Within ML-r2SCAN+rVV10, hexagonal Cr(10-10) covered by PdSi(011), coincidence cell 3 is found to have a ΔΦ (PdSi relative to Cr) of 0.0 eV.
Within ML-r2SCAN+rVV10, SrRuO3(101) covered by TaIr3(110) is found to have a ΔΦ (TaIr3 relative to SrRuO3) of -0.1 eV.
Within ML-r2SCAN+rVV10, Fd-3m ZrMo2(100) on Pm-3m Pd3Sn(100), fit 2 is found to have a ΔΦ (ZrMo2 relative to Pd3Sn) of -1.3 eV.
YGa2(0001) covered by TmAu(110) was studied in ML-r2SCAN+rVV10, where its ΔΦ (TmAu relative to YGa2) equals -0.6 eV.
Within ML-r2SCAN+rVV10, Sb(0001) covered by hexagonal Co(10-10) is found to have a ΔΦ (Co relative to Sb) of 0.6 eV.
tetragonal YSi2(001) covered by TaAs(101) was studied in ML-r2SCAN+rVV10, where its ΔΦ (TaAs relative to YSi2) equals 0.1 eV.
Within ML-r2SCAN+rVV10, HgIn(01-12) covered by RuO2(110) is found to have a ΔΦ (RuO2 relative to HgIn) of 1.5 eV.
Within ML-r2SCAN+rVV10, I4/mmm In(101) on Cmcm NiB(111) is found to have a ΔΦ (In relative to NiB) of -1.4 eV.
Within ML-r2SCAN+rVV10, LuRh2(111) covered by LaNi2(111) is found to have a ΔΦ (LaNi2 relative to LuRh2) of -1.1 eV.
Within ML-r2SCAN+rVV10, Zn(0001) covered by Pt2B(0001) is found to have a ΔΦ (Pt2B relative to Zn) of 1.2 eV.
Within ML-r2SCAN+rVV10, cubic TaN(100) covered by Nb3B4(101) is found to have a ΔΦ (Nb3B4 relative to TaN) of 1.1 eV.
Fm-3m NiSi2(111) on P4/nmm ZrSiSe(001) was studied in ML-r2SCAN+rVV10, where its ΔΦ (NiSi2 relative to ZrSiSe) equals -0.3 eV.
Pd2Ge(11-21) covered by Ti3Al(0001) was studied in ML-r2SCAN+rVV10, where its ΔΦ (Ti3Al relative to Pd2Ge) equals -0.5 eV.
Sb2Te(0001) covered by LaMg2(100) was studied in ML-r2SCAN+rVV10, where its ΔΦ (LaMg2 relative to Sb2Te) equals -1.4 eV.
cubic TaN(100) covered by Ni2B(101) was studied in ML-r2SCAN+rVV10, where its ΔΦ (Ni2B relative to TaN) equals 1.9 eV.
Within ML-r2SCAN+rVV10, Mg(0001) covered by Ra(111) is found to have a ΔΦ (Ra relative to Mg) of -1.4 eV.
Within ML-r2SCAN+rVV10, Pm-3n Mo3Ge(100) on Im-3m W(111), fit 3 is found to have a ΔΦ (Mo3Ge relative to W) of -0.2 eV.
NbAs(001) covered by Pt3Si(11-1) was studied in ML-r2SCAN+rVV10, where its ΔΦ (Pt3Si relative to NbAs) equals 1.3 eV.
Within ML-r2SCAN+rVV10, Y3Ge5(001) covered by W2B(211) is found to have a ΔΦ (W2B relative to Y3Ge5) of 0.5 eV.
P4/mmm BaNb7O9(001) on Cmcm HfGe2(010), fit 2 was studied in ML-r2SCAN+rVV10, where its ΔΦ (BaNb7O9 relative to HfGe2) equals -0.8 eV.
ScGe2(010) covered by BaNbO3(100), coincidence cell 3 was studied in ML-r2SCAN+rVV10, where its ΔΦ (BaNbO3 relative to ScGe2) equals -2.1 eV.
V6C5(0001) covered by Mo2C(101) was studied in ML-r2SCAN+rVV10, where its ΔΦ (Mo2C relative to V6C5) equals -1.4 eV.
Within ML-r2SCAN+rVV10, ThIr5(0001) covered by NbP(001) is found to have a ΔΦ (NbP relative to ThIr5) of -1.3 eV.
Within ML-r2SCAN+rVV10, TiSi2(001) (Fddd) covered by Ta3AlC2(0001) is found to have a ΔΦ (Ta3AlC2 relative to TiSi2) of 1.4 eV.
Ni(111) covered by LaSb(100) was studied in ML-r2SCAN+rVV10, where its ΔΦ (LaSb relative to Ni) equals -1.1 eV.
In(101) covered by CoAl(110) was studied in ML-r2SCAN+rVV10, where its ΔΦ (CoAl relative to In) equals 1.0 eV.
Within ML-r2SCAN+rVV10, Pm-3m YZn(100) on Fm-3m Al(100) is found to have a ΔΦ (YZn relative to Al) of -0.6 eV.
Within ML-r2SCAN+rVV10, ZrS(001) covered by Sn(110) is found to have a ΔΦ (Sn relative to ZrS) of 1.2 eV.
Within ML-r2SCAN+rVV10, TaAs2(10-1) covered by Ti5Si3(0001), coincidence cell 4 is found to have a ΔΦ (Ti5Si3 relative to TaAs2) of -2.1 eV.
Rh(110) covered by NbPd3(001) was studied in ML-r2SCAN+rVV10, where its ΔΦ (NbPd3 relative to Rh) equals 0.1 eV.
Within ML-r2SCAN+rVV10, WP2(010) covered by NdCd(100) is found to have a ΔΦ (NdCd relative to WP2) of -2.2 eV.
Within ML-r2SCAN+rVV10, Fm-3m Cu(110) on C2/m TiO(20-1) is found to have a ΔΦ (Cu relative to TiO) of 1.8 eV.